Estimates, from a fitted model

compound | ML-estimated bulk modulus [GPa]
NbCoC2 (niobium cobalt carbide): 273
Ni3Te2I2O6: 42.9
Pb3Ag8Cr3Se14S2: 42.1
Na0.95K0.05I (sodium potassium iodide): 16.1
PrBO3 (praseodymium orthoborate): 120
Zn0.9Ni0.1O (zinc nickel oxide): 145
Sr2MgSn2O7 (strontium magnesium tin oxide): 145
Ti0.96Nb0.04C0.967 (titanium niobium carbide): 244
AsF3 (trifluoroarsine): 9.1
NaAsCS (space group Pnma, no. 62): 16.9
LiFe4O8: 136
Li9Nd2Si4SnN9: 93
Ti0.958Nb0.112Si0.372Al0.558: 129
H3O: 6.7
Ba5Cr3F19 (barium chromium fluoride): 51
AgNi4Cu3Ga3F24: 76
Na(MnSb3)4: 49.7
Al0.4Fe0.6O2H: 154
Cd0.95Fe0.05O: 147
Yb2Te: 40.2
Ca-Zn-Bi compound CaZn2Bi2: 47.2
RbEu(NiAs)4: 48.3
Dy2Si4As6C (space group P21/c, no. 14): 65
Na2SeBr6: 16.2
Rb2Lu2Ti3O10 (rubidium lutetium titanium oxide): 121
Ni4AlGaC2 (nickel aluminum gallium carbide): 171
Ce0.99Gd0.01O2 (cerium gadolinium oxide): 209
LaBi3(AlO3)4: 141
P2Te3: 27.5
Mn2GaGe (manganese gallium germanide): 87
Ni0.86Sb0.14 (nickel antimonide): 182
SrReH9 (strontium rhenium hydride): 26.5